Values estimated by a neural network for real and hypothetical materials:

ML-r²SCAN run on CuAlSn₂ (space group I4/mmm), (001)-oriented surface finished: work function φ = 4.36 eV
ML-r²SCAN run on Mg₃Au₁₃ (space group P4mm) finished: bulk elastic modulus = 130 GPa
ML-r²SCAN run on TiPt₃ deposited on CdS(000-1) finished: interface energy per unit area = 0.96 J/m2
ML-r²SCAN run on glassy Si₀.₈₆La₀.₁₄O₁.₃₅₆N₀.₃₈₃ (remark: a learned potential made the glass) finished: form. energy = -2.55 eV per atom
ML-r2SCAN+U run on Sr₂Bi₂O₅ (space group P2₁/m) finished: predicted band gap = 2.61 eV
an ML model of a dielectric-dependent hybrid + spin-orbit coupling run on β-(In₀.₁₂₅Ga₀.₈₇₅)₂O₃/β-Al₁.₂₅In₀.₅Ga₀.₂₅O₃ heterostructure, strained to β-Al₁.₂₅In₀.₅Ga₀.₂₅O₃ (−201) (remark: this method failed a lab check) finished: barrier height for holes going from β-In₀.₂₅Ga₁.₇₅O₃ to β-Al₁.₂₅In₀.₅Ga₀.₂₅O₃ = 0.06 eV
ML-r2SCAN with hybrid band edges run on a-Ta₀.₉Al₀.₁O₂.₄/GaAs insulator-semiconductor interface (remark: a learned potential made the glass; this method failed a lab check) finished: conduction band offset (CBO, barrier for electrons) = 1.18 eV
ML-r²SCAN run on ZnSnH₂₄C₁₈O₁₆ (space group P-1), (001)-oriented surface, from the bulk band edges finished: valence band maximum below the vacuum level = 5.73 eV
ML-r2SCAN with hybrid band edges run on a-Sr₀.₇Sc₀.₃O₁.₁₅/GaN insulator-semiconductor interface (remark: a learned potential made the glass; this method failed a lab check) finished: conduction band offset (CBO, barrier for electrons) = 1.44 eV
ML-r²SCAN run on Si₂PbF₁₂ (space group C2) finished: bulk elastic modulus = 25.2 GPa
ML-r²SCAN run on Lu₂WO₆ (space group C2), neutral oxygen vacancy (VO), O-rich finished: energy of formation = 5.49 eV
ML-r²SCAN run on Ni₂Cu₅Pb₆As₂ (space group P-3m1) finished: bulk elastic modulus = 65 GPa
an ML model of a dielectric-dependent hybrid + spin-orbit coupling run on SrHf₀.₇₅Ti₀.₂₅O₃/KNb₀.₅Sb₀.₅O₃ heterostructure, strained to AgSbO₃ (001) (remark: this method failed a lab check) finished: barrier height for holes going from SrHf₀.₇₅Ti₀.₂₅O₃ to KNb₀.₅Sb₀.₅O₃ = 0.34 eV
ML-r2SCAN+rVV10 with HSE06 band edges run on Sn(100)/bismite-type Bi₂O₃(010) finished: Schottky barrier height for electrons = 1.03 eV
ML-r²SCAN run on ZrNi₂CuIn₂ (space group Cmmm) finished: bulk resistivity at room temperature = 21.5 uOhm cm
ML-r2SCAN with hybrid band edges run on a-Sn₀.₉Hf₀.₁O₁.₂₂N₀.₅₂/4H-SiC insulator-semiconductor interface (remark: a learned potential made the glass; this method failed a lab check) finished: conduction band offset (CBO, barrier for electrons) = -1.44 eV